SrLaTiN$_{3}$ [P4/nmm] by ML-r²SCAN => modulus of rigidity 51 GPa